A fitted model's guesses for known or invented materials (not first-principles results).

formula  space group  functional  electronic permittivity
Ga6Y2Sr3O16  #82  ML-r2SCAN meta-GGA  3.38